At the ML-HSE06+SOC level, the junction between Al0.5In0.5P and GaP0.1875As0.8125, strained to AlAs0.1875P0.8125 (001) shows a predicted band gap of In0.5Al0.5P of 1.97 eV.
At the ML-r2SCAN with HSE06 band edges level, O vacancy in BiTaO4 (P-1) (in the growth that favours it most) (remark: further charges may be stable) shows a defect formation energy of the 0 charge state for EF at the valence band edge of 2.33 eV.
At the ML-DFT-r2SCAN level, GaAu2Ca2 (#71) shows a bandwidth of hyperbolic dispersion of 0.000 eV.
At the ML-r2SCAN+rVV10 level, TaYNa3PS5 (#147) shows a net magnetization of 0.000 μ_B/atom.
According to ML-r2SCAN+rVV10 with HSE06 band edges, orthorhombic Cu2MgSiS4(010) grown on tetragonal Cu2CdGeSe4(001) has a ΔEc (Cu2MgSiS4 relative to Cu2CdGeSe4) of 1.45 eV.
At the ML-DFT-r2SCAN level, YIrZn3 (Pm-3m) shows a R(550 nm) of 43.4 %.
At the ML-DFT-r2SCAN level, CuPtRh (#156) shows a net magnetization of 0.001 μ_B/atom.
At the ML-DFT-r2SCAN level, TiRh4Si3 (#146) shows a Debye temp. of 452 K.